This document contains no calculations or measurements, only machine-learned estimates of what each named method would give. Some random noise has been added.

According to ML-r2SCAN+rVV10, the relaxed work of separation (cost per unit area of detaching the film, with the impurity on the more favourable face) for Ta (110) deposited over a sheet density of 1.4e15 hydrogen atoms per cm² on In$_2$O$_3$ (110) (bixbyite type) (remark: this method failed a lab check: a work of adhesion's change between two substrates) equals about 1.68 J/m2.
The ML-r²SCAN relaxed interfacial work of separation for Cr (110) deposited over 9.9 atoms of oxygen per square nanometre on N-terminated antiperovskite-structured Ti$_3$AlN (001) (remark: not checked against measurements) is 2.50 J/m2.
If ML-r2SCAN+rVV10 is used for Al$_2$O$_3$ (0001) (corundum type) covered first with hydrogen at 5.1 atoms per nm² and then with TiN (001) (remark: this method failed a lab check: a work of adhesion's change between two substrates), the resulting separation energy per unit area (after relaxation, impurity kept on the side that minimizes the energy) is 0.3 J/m2.
Q: What is the ML-r²SCAN work of adhesion (energy per area to part the interface into relaxed surfaces, leaving the impurity where the energy is lower) for Ta (110) on wurtzite-structured GaN (10$\bar{1}$0) with hydrogen at 5.3 atoms per nm² trapped beneath the film (remark: not checked against measurements)? A: 2.2 J/m2.
For reference, the ML-r²SCAN work of separation (relaxed, with the impurity staying on whichever surface gives the lower energy) for Ir (001)/Al$_2$O$_3$ (100) (β-gallia type) with hydrogen at a dose of 1.2e15 cm^-2 between film and substrate (remark: not checked against measurements) is about 0.0 J/m2.
Method: ML-r²SCAN; property: separation energy per unit area (after relaxation, impurity kept on the side that minimizes the energy); structure: the Al (111)/CrB-structured TaB (101) junction incorporating sulfur at an areal density of 10.2 nm^-2 (remark: not checked against measurements); value: 0.7 J/m2.
Entry for the Rh (111)/lithium niobate-structured LiNbO$_3$ (11$\bar{2}$0) junction incorporating 1/2 ML of magnesium (remark: this method failed a lab check: a work of adhesion's change between two substrates): ML-r2SCAN+rVV10 relaxed work of separation = 1.7 J/m2.
ML-r2SCAN+rVV10 predicts the relaxed adhesion energy (work per area to split the interface, minimized over which surface keeps the impurity) for the Cu (111)/Sc-terminated aluminium diboride-structured ScB$_2$ (0001) stack with 6.5e14 atoms/cm² of hydrogen between the layers (remark: this method has passed no lab check, and failed one on pairs that react) to be 2.5 J/m2.
Based on ML-r2SCAN+rVV10, the impurity-modified work of separation for Rh (111) on TiO$_2$ (110) (rutile type) with chlorine at 2.6 atoms per nm² trapped beneath the film (remark: this method failed a lab check: a work of adhesion's change between two substrates) is estimated at 0.6 J/m2.
The relaxed work of separation (cost per unit area of detaching the film, with the impurity on the more favourable face) for Sr-terminated cubic perovskite-structured SrMoO$_3$ (001) covered first with boron at an areal density of 9.6 nm^-2 and then with Sb (0001) (remark: not checked against measurements), according to ML-r²SCAN, is about 0.41 J/m2.
The relaxed adhesion energy (work per area to split the interface, minimized over which surface keeps the impurity) for Au (111) on rock salt-structured SrO (001) with a sheet density of 2.3e14 fluorine atoms per cm² trapped beneath the film (remark: this method failed a lab check: a work of adhesion's change between two substrates), according to ML-r2SCAN+rVV10, is 1.0 J/m2.
Q: What is the ML-r²SCAN relaxed interfacial work of separation for Zr (0001) on Hf-terminated aluminium diboride-structured HfB$_2$ (0001) with hydrogen at 13.5 atoms per nm² trapped beneath the film (remark: not checked against measurements)? A: 2.46 J/m2.
In ML-r2SCAN+rVV10, the relaxed film-substrate work of separation associated with Cr (110)/anti-CdI2-structured Ta$_2$C (01$\bar{1}$1) with boron at 1/4 monolayer coverage between film and substrate (remark: this method has passed no lab check, and failed one on pairs that react) is 3.8 J/m2.
The work of adhesion (energy per area to part the interface into relaxed surfaces, leaving the impurity where the energy is lower) that ML-r²SCAN assigns to the Sn (100)/Al-terminated 211 MAX-structured V$_2$AlC (0001) boundary decorated with magnesium at a dose of 1.0e15 cm^-2 (remark: not checked against measurements) is 1.32 J/m2.
In ML-r²SCAN, the film-substrate work of separation (including relaxation, with the impurity remaining on the surface where it is more stable) associated with a layer of Ir (111) on a substrate of K2NiF4-structured Sr$_2$TiO$_4$ (001) with 8.7 fluorine atoms per square nanometre sandwiched between them (remark: not checked against measurements) is about 1.25 J/m2.
[ML-r²SCAN] The relaxed work of separation (impurity left on the energetically preferred surface) for a layer of Sn (100) on a substrate of Ti-terminated 312 MAX-structured Ti$_3$SiC$_2$ (0001) with 11.3 boron atoms per square nanometre sandwiched between them (remark: not checked against measurements) is about 1.9 J/m2.
The ML-r2SCAN+rVV10 prediction for the separation energy per unit area (after relaxation, impurity kept on the side that minimizes the energy) of the interface between Sb (0001) and MnP-structured NiSi (111) containing hydrogen at an areal density of 7.0 nm^-2 (remark: this method has passed no lab check, and failed one on pairs that react) is about 0.83 J/m2.
According to ML-r²SCAN, the relaxed work of separation (impurity left on the energetically preferred surface) for the Sc (0001)/B-terminated aluminium diboride-structured HfB$_2$ (0001) stack with carbon at a dose of 5.0e14 cm^-2 between the layers (remark: not checked against measurements) equals about 3.92 J/m2.
